formula & space group & case & method & median lifetime of heat-carrying phonons [ps] \\
\hline
Ga$_{2}$Ac$_{4}$O$_{9}$ & Pnma, #62 & at T = 300 K & ML-r²SCAN & 13.6 \\
VIr$_{2}$Cl$_{8}$F$_{3}$ & R3, #146 & at T = 300 K & ML-r2SCAN+U+rVV10 & 15.7 \\
AlSbO$_{5}$ & C2/c, #15 & at T = 300 K & ML-r2SCAN+U & 11.3 \\
K$_{2}$BaP$_{2}$O$_{7}$ & C2/c, #15 & at T = 300 K & ML-r²SCAN & 2.90 \\
K$_{2}$Ca$_{3}$P$_{2}$O$_{8}$(OH)$_{2}$ & P$\bar{1}$, #2 & at T = 300 K & ML-r2SCAN+U & 3.41 \\
YNaTe$_{2}$O$_{8}$ & P$\bar{1}$, #2 & at T = 300 K & ML-r²SCAN & 5.0 \\
Ca$_{3}$GeO$_{5}$ & Cc, #9 & at T = 300 K & ML-r²SCAN & 5.7 \\
Ca2HgAs2 & Cmc21 & at 300 K & ML-r2SCAN+rVV10 & 11.7 \\